Estimates for ideal, clean interfaces

Crystal & Theory & Remark & Work of separation [J/m²] \\
\hline
tetragonal Sn(100)/hexagonal Ba4Ta2O9(10-10) & surrogate r²SCAN+rVV10 & this method failed a lab check: work of separation & 0.5 \\
rhombohedral RbDyS2(11-20)/rhombohedral BaSnF6(01-12) & surrogate r²SCAN+rVV10 & - & 0.8 \\
cubic Mo3Ga(100)/orthorhombic W2C(111) & surrogate r²SCAN+rVV10 & - & 5.1 \\
Sc-terminated aluminium diboride-type ScB2(0001)/TiAl(101) interface & surrogate r²SCAN+rVV10 & this method has passed no lab check, and failed one on pairs that react & 3.1 \\
cubic SrMg(100)/hexagonal Dy(10-10) & surrogate r²SCAN+rVV10 & - & 1.6 \\
rhombohedral MoS2(0001)/orthorhombic P(010) & surrogate r²SCAN+rVV10 & - & 0.3 \\
Pm-3m CoGa(111) on Fd-3m LaRu2(111) & surrogate r²SCAN+rVV10 & - & 3.2 \\
tetragonal Fe2B(001)/tetragonal TaAs(001) & surrogate r²SCAN+rVV10 & - & 5.5 \\
P-3m1 TiS2(0001) on I41/amd ZrSiO4(110) & surrogate r²SCAN+rVV10 & - & 0.2 \\
tetragonal CoSn2(100)/cubic ZnS(110) & surrogate r²SCAN+rVV10 & this method failed a lab check: work of separation & 0.5 \\
cubic YPt3(110)/rhombohedral RbTmO2(0001) & surrogate r²SCAN+rVV10 & this method failed a lab check: work of separation & 0.6 \\
pyrochlore Bi2Ru2O7(110)/cubic Mo3Ga(110) & surrogate r²SCAN+rVV10 & - & 3.7 \\
cubic NaCl(100)/perovskite NdRhO3(001) & surrogate r²SCAN+rVV10 & - & 0.6 \\
α-Al(100)/Pu2C3-type Y2C3(100) & surrogate r²SCAN+rVV10 & - & 1.8 \\
cubic TaC(100)/tetragonal SnF4(001) & surrogate r²SCAN+rVV10 & this method failed a lab check: work of separation & 1.3 \\
NaCl-type NdSb(100)/cubic V3Sb(100) & surrogate r²SCAN+rVV10 & - & 1.9 \\
cubic PbS(100)/tetragonal AlGaAs2(100) [zincblende (110)] & surrogate r²SCAN+rVV10 & - & 0.5 \\
hexagonal Nb2AlC(10-10)/fcc Pd(100) & surrogate r²SCAN+rVV10 & - & 3.6 \\
fcc Cu(111)/tetragonal TiGa3(001) & surrogate r²SCAN+rVV10 & - & 3.1 \\
hexagonal TaS2(0001)/hexagonal VB2(10-12) & surrogate r²SCAN+rVV10 & - & 1.8 \\
columbite MgNb2O6(100)/rhombohedral RbTmO2(0001) & surrogate r²SCAN+rVV10 & - & 0.8 \\
monoclinic ZrTe3(001)/cubic Rb2Se(110) & surrogate r²SCAN+rVV10 & this method failed a lab check: work of separation & 0.4 \\
Sr-terminated orthorhombic perovskite-type SrHfO3(010)/Cu(001) interface & surrogate r²SCAN+rVV10 & this method failed a lab check: a work of adhesion's change between two substrates & 1.1 \\
hexagonal Zr(10-10)/cubic CsPbF3(100) & surrogate r²SCAN+rVV10 & this method failed a lab check: work of separation & 1.9 \\
tetragonal Zr5Te4(110)/orthorhombic Na2S5(011) & surrogate r²SCAN+rVV10 & this method failed a lab check: work of separation & 0.8 \\
tetragonal Sr2TiO4(001)/orthorhombic Y3TaO7(010) & surrogate r²SCAN+rVV10 & - & 0.9 \\
C-type Lu2O3(110)/cubic ZrO2(110) & surrogate r²SCAN+rVV10 & - & 3.2 \\
monoclinic MoO2(100)/rhombohedral ZnSnF6(01-12) & surrogate r²SCAN+rVV10 & this method failed a lab check: work of separation & 1.4 \\
cubic YPd3(110)/β-Mo2N(100) & surrogate r²SCAN+rVV10 & - & 3.1 \\
A15 Cr3Si(111)/cubic ZrO2(111) & surrogate r²SCAN+rVV10 & this method failed a lab check: work of separation & 3 \\
Fe(110) on Nb-ended Nb2AlC(0001) (211 MAX structure) & surrogate r²SCAN+rVV10 & this method has passed no lab check, and failed one on pairs that react & 5.1 \\
cubic Nb3Al2C(110)/rhombohedral B(11-20) & surrogate r²SCAN+rVV10 & this method failed a lab check: work of separation & 3.9 \\